# Values estimated by a neural network for possibly hypothetical materials (not simulated directly)

Task: estimate the ML-PBE0 result for Ba8Pt23IrO32 (barium platinum iridium oxide) (Pmmm).
Answer: predicted E_gap 1.08 eV